# Properties predicted by machine learning for real and hypothetical materials

At the ML-r2SCAN level, Sc2MnIr (space group P4/mmm) shows a B0 of 103 GPa.